1. SrTm2O4 (Pnma): ML-DFT-r2SCAN mean sound velocity v_m 3.41 km s⁻¹
2. Hf4Ti2Fe4Co6Ni3 (Fm-3m): ML-DFT-r2SCAN mean sound velocity v_m 3.17 km s⁻¹
3. Mo4AlSn7 (I-4m2): ML-DFT-r2SCAN mean sound velocity v_m 3.42 km s⁻¹
4. MgVFe3NiPt13 (P-1): ML-DFT-r2SCAN mean sound velocity v_m 2.53 km s⁻¹
5. Sr3Hf3Ga2Fe2Ni (P-62m): ML-DFT-r2SCAN mean sound velocity v_m 2.19 km s⁻¹
6. InAlMoF6 (P312): ML-r2SCAN+U mean sound velocity v_m 1.85 km s⁻¹
7. Sr4V6PtRh (P2/m): ML-DFT-r2SCAN mean sound velocity v_m 2.26 km s⁻¹
8. Hf12InGa3Te2 (P-1): ML-DFT-r2SCAN mean sound velocity v_m 2.44 km s⁻¹
9. In5As4P (P21): ML-r2SCAN+rVV10 mean sound velocity v_m 2.62 km s⁻¹
10. Nb3Pd4Rh2 (P-3m1): ML-DFT-r2SCAN mean sound velocity v_m 2.72 km s⁻¹
11. YNi5Si2 (Immm): ML-DFT-r2SCAN mean sound velocity v_m 3.77 km s⁻¹
12. Ca8Cr4Te3F21 (P21/c): ML-r2SCAN+U mean sound velocity v_m 2.99 km s⁻¹
13. Pd5AgS (P4/mmm): ML-DFT-r2SCAN mean sound velocity v_m 2.28 km s⁻¹
14. Ba4InNbO8 (P21): ML-DFT-r2SCAN mean sound velocity v_m 2.99 km s⁻¹
15. Y8Sb3PTe4 (R-3m): ML-r2SCAN+rVV10 mean sound velocity v_m 2.95 km s⁻¹
16. Y2AgZn4Al3 (P-4m2): ML-DFT-r2SCAN mean sound velocity v_m 3.03 km s⁻¹
17. VNb2B4 (Immm): ML-DFT-r2SCAN mean sound velocity v_m 6.34 km s⁻¹
18. Li(NH3)Cl (Cmc21): ML-r2SCAN+rVV10 mean sound velocity v_m 2.68 km s⁻¹
19. ZrAuIr2 (Cmcm): ML-DFT-r2SCAN mean sound velocity v_m 2.67 km s⁻¹
20. Ni2InAlO5 (C2/m): ML-r2SCAN+U mean sound velocity v_m 4.06 km s⁻¹
21. Ti4MgPd5 (P4/mmm): ML-DFT-r2SCAN mean sound velocity v_m 2.90 km s⁻¹
22. Sr3BiSe (Pm-3m): ML-r2SCAN+rVV10 mean sound velocity v_m 2.27 km s⁻¹
23. SrSc2Zn4 (Immm): ML-DFT-r2SCAN mean sound velocity v_m 2.72 km s⁻¹
24. Y3V6In21CoPd (Pm-3): ML-DFT-r2SCAN mean sound velocity v_m 2.64 km s⁻¹
25. Ca2MnNi3As4 (P-4m2): ML-DFT-r2SCAN mean sound velocity v_m 3.01 km s⁻¹
26. Ir2PbW3Se6 (I4/mmm): ML-DFT-r2SCAN mean sound velocity v_m 2.13 km s⁻¹
27. Ni6RhZn (P4/mmm): ML-DFT-r2SCAN mean sound velocity v_m 3.46 km s⁻¹
28. SrMgAl4 (Pmma): ML-DFT-r2SCAN mean sound velocity v_m 3.66 km s⁻¹
29. Zr2Cu2As (P4/mbm): ML-DFT-r2SCAN mean sound velocity v_m 3.17 km s⁻¹
30. Zr7TiMn16Si8C8 (I4): ML-DFT-r2SCAN mean sound velocity v_m 4.57 km s⁻¹
31. SrPd2Ge2 (I4/mmm): ML-DFT-r2SCAN mean sound velocity v_m 2.41 km s⁻¹
32. NiGeS3 (C2/m): ML-r2SCAN+rVV10 mean sound velocity v_m 2.33 km s⁻¹